In0.125Al0.875As0.5625Sb0.4375–In0.4375Ga0.5625As0.125Sb0.875 heterointerface, (001) orientation, at the in-plane lattice constant of GaSb by ML-HSE06 with spin–orbit coupling (remark: this method failed a lab check) → E_c(In0.4375Ga0.5625As0.125Sb0.875) - E_c(In0.125Al0.875As0.5625Sb0.4375) -0.4 eV
(121) Co3NiZr4 surface in Pmm2, orthorhombic by ML-r²SCAN → E_surf 1.9 J m-2
monolayer BiOCl on Ti(10-10) by ML-r2SCAN+rVV10 → W_ad (unrelaxed) 4.9 J m-2
MnRu2Ti in Fm-3m, cubic by ML-r²SCAN → formation energy -0.5 eV atom⁻¹
AlInAs2(001) (P-4m2) [zincblende (100)]/nickel oxide (100) (Fm-3m) by ML-r2SCAN+rVV10 with HSE06 band edges → E_v(AlInAs2) - E_v(NiO) 1.5 eV
amorphous Si0.44Ta0.37Al0.19O2.09 by ML-HSE (remark: a learned potential made the glass) → estimated band gap (tail states included) 4.9 eV
YScO3/BaTiO3 on Sr0.5Pb0.5Hf0.75Ge0.25O3(001) by an ML model of a dielectric-dependent hybrid with spin–orbit coupling (remark: this method failed a lab check) → E_v(YScO3) - E_v(BaTiO3) -0.3 eV
FeNi6Zn5 in Im-3m, (110) surface by ML-r²SCAN → workfunction 4.7 eV